Estimated by a model fitted to DFT

| Crystal | Theory | Remark | W_sep [J/m^2] |
|---|---|---|---|
| cubic AuZn(100)/hexagonal V2AlC(10-10) interface | ML-r2SCAN+rVV10 | - | 2.2 |
| cubic VN(100)/tetragonal MgSiAs2(001) interface | ML-r2SCAN+rVV10 | this method failed a lab check: work of separation | 1.1 |